Estimates for ideal, clean interfaces

Q: What does ML-r²SCAN+rVV10 give for a Nb₅Te₄(110)/Mo₂GaC(101̄0) junction?
A: The work of separation (WoS) is 1 J m⁻².

Q: What does ML-r²SCAN+rVV10 give for a PdTe(101̄0)/LaGa₂(101̄2) junction?
A: The work of separation (WoS) is 2.1 J m⁻².

Q: What does ML-r²SCAN+rVV10 give for Pnnm CuSe2(001) on Pmmn RuB2(100)?
A: The work of separation (WoS) is 2.1 J m⁻².

Q: What does ML-r²SCAN+rVV10 give for a Cs(100)/WB(001) junction?
A: The work of separation (WoS) is 0.9 J m⁻².